compound	space group	case	functional	remark	result
orthorhombic Zn3ZrCs2Cl12	#55	-	ML-r2SCAN and r2SCAN+rVV10	-	static dielectric constant 6.6
Pt3In	Pm-3m	(211) surface	ML-r²SCAN	-	work function 4.83 eV
crystalline W on amorphous ZrO2	-	-	ML-r²SCAN	a learned potential made the glass	unrelaxed work of separation 3.06 J/m²
Ti5Sr3O	P63/mcm	-	ML-r²SCAN	-	mean linear thermal expansion at 300 K 12.3 ppm/K